crystal, symmetry, case, functional, remark, result
Li₇Ti₁₁O₂₄, C2/m, (2 0 1) facet, ML-DFT-r2SCAN, -, surface energy 0.93 J/m²
"iron-gallium-boron amorphous alloy (56 at.% Fe, 23 at.% Ga and 21 at.% B)", -, -, ML-DFT-r2SCAN, a learned potential made the glass, formation energy 0.01 eV/atom
Pm₃C₂N, Immm, "neutral Pm vacancy, Pm-rich", ML-DFT-r2SCAN, -, formation energy 3.87 eV
amorphous Si14Te38Sn48, -, -, ML-r2SCAN+rVV10, a learned potential made the glass, formation energy -0.01 eV/atom
Cmcm ScSi(111) on P63/mmc Zn(0001), -, -, ML-r2SCAN+rVV10, this method failed a lab check, work of separation 1.55 J/m²
La₅Si₂, C2/c, -, ML-DFT-r2SCAN, -, plasma frequency 1.67 eV
MFM-300(V(III)) (C₁₆H₈O₁₀V₂), -, -, ML-r2SCAN+rVV10, -, hole mass 12.6 m_e
β-(InₓGa₁₋ₓ)₂O₃ (x = 0.25)/β-AlInₓGa₁₋ₓO₃ (x = 0.5) heterojunction on a (−201) β-Ga₂O₃ substrate, -, -, an ML model of a dielectric-dependent hybrid with spin–orbit coupling, this method failed a lab check, electron barrier from the first layer into the second 0.45 eV